{"compound": "Li4TlSnB3O10", "space_group": "No. 74", "method": "ML-DFT-r2SCAN", "hole mass [m₀]": 2.9}
{"compound": "CsYMnTe3", "space_group": "No. 63", "method": "ML-r²SCAN+rVV10", "hole mass [m₀]": 1.1}
{"compound": "Mg3SO2", "space_group": "Imm2", "method": "ML-HSE06 with spin-orbit coupling where it matters, averaged at 300 K, over all directions", "average effective mass of holes with the HSE06 hybrid functional [m₀]": 1.5}
{"compound": "ordered CaY2Hf0.25Zr0.75Te6", "space_group": "No. 164", "method": "ML-r²SCAN+rVV10", "hole mass [m₀]": 0.5}
{"compound": "NdGd7Sb8O32", "space_group": "No. 107", "method": "ML-DFT-r2SCAN", "hole mass [m₀]": 4}
{"compound": "NpP2IO8", "space_group": "P-1", "method": "ML-DFT-r2SCAN", "hole mass [m₀]": 10}
{"compound": "SrAlSi5O2N7", "space_group": "P1", "method": "ML-DFT-r2SCAN", "hole mass [m₀]": 2.3}
{"compound": "Mn3As(PO4)4", "space_group": "No. 2", "method": "ML-r²SCAN+U", "hole mass [m₀]": 7}
{"compound": "BaLaBS4", "space_group": "No. 11", "method": "ML-DFT-r2SCAN", "hole mass [m₀]": 0.8}
{"compound": "Rb2AlCoGe2O8", "space_group": "No. 31", "method": "ML-DFT-r2SCAN", "hole mass [m₀]": 10}
{"compound": "SbPTe3", "space_group": "No. 12", "method": "ML-r²SCAN+rVV10", "hole mass [m₀]": 0.26}
{"compound": "La3Y13O24", "space_group": "No. 5", "method": "ML-DFT-r2SCAN", "hole mass [m₀]": 6}
{"compound": "SrUI6", "space_group": "P42/mnm", "method": "ML-r²SCAN+rVV10", "hole mass [m₀]": 10}
{"compound": "Rb4InHf3SbO12", "space_group": "No. 156", "method": "ML-DFT-r2SCAN", "hole mass [m₀]": 4}
{"compound": "Ca5Mo2Re6O32", "space_group": "No. 2", "method": "ML-DFT-r2SCAN", "hole mass [m₀]": 24}
{"compound": "Rb2PdBr4", "space_group": "P4/mmm", "method": "ML-r²SCAN+rVV10", "hole mass [m₀]": 5}
{"compound": "BaNaMgGeF9", "space_group": "No. 225", "method": "ML-DFT-r2SCAN", "hole mass [m₀]": 8}
{"compound": "Rb2SnBr2Cl4", "space_group": "No. 2", "method": "ML-r²SCAN+rVV10", "hole mass [m₀]": 2.3}
{"compound": "C12H11BrO6", "space_group": "No. 2", "method": "ML-r²SCAN+rVV10", "hole mass [m₀]": 8}
{"compound": "La2CoTiS5", "space_group": "No. 11", "method": "ML-r²SCAN+rVV10", "hole mass [m₀]": 3}
{"compound": "Cu2ReBr6", "space_group": "No. 34", "method": "ML-r²SCAN+rVV10", "hole mass [m₀]": 5}
{"compound": "C16H6S6", "space_group": "No. 15", "method": "ML-r²SCAN+rVV10", "hole mass [m₀]": 4}
{"compound": "Ca3PbO", "space_group": "Pm-3m", "method": "ML-DFT-r2SCAN", "hole mass [m₀]": 0.12}
{"compound": "La2GdNbO7", "space_group": "No. 63", "method": "ML-r²SCAN+rVV10, without spin-orbit coupling, averaged at 300 K, over all directions", "direction-averaged hole mass [m₀]": 2.2}
{"compound": "Ir2O2(SO4)", "space_group": "No. 68", "method": "ML-DFT-r2SCAN", "hole mass [m₀]": 1.4}
{"compound": "Ag24TaP7Se32", "space_group": "Cm", "method": "ML-r²SCAN+rVV10, averaged at 300 K", "direction-averaged hole mass [m₀]": 1.6}
{"compound": "ordered Cs0.6Rb0.4S3", "space_group": "No. 9", "method": "ML-r²SCAN+rVV10", "hole mass [m₀]": 13}
{"compound": "Ca4GeCl3F", "space_group": "No. 14", "method": "ML-r²SCAN+rVV10", "hole mass [m₀]": 0.9}
{"compound": "La2MgCrO6", "space_group": "No. 2", "method": "ML-r²SCAN+U", "hole mass [m₀]": 7}
{"compound": "ordered Rb0.5Na0.5TcO4", "space_group": "No. 46", "method": "ML-DFT-r2SCAN", "hole mass [m₀]": 11}
{"compound": "AlCrO4F", "space_group": "No. 194", "method": "ML-r²SCAN+rVV10", "hole mass [m₀]": 2.8}
{"compound": "CsRe3Sb2Br4O12", "space_group": "No. 1", "method": "ML-DFT-r2SCAN", "hole mass [m₀]": 8}